Rough figures, taken from calculations and perturbed at random

compound	symmetry	case	method	acceptor level (0/−1) above E_v [eV]
polar orthorhombic hafnia	Pca21	strontium-strontium pair (Sr_Hf–Sr_Hf)	approximate HSE06	1.02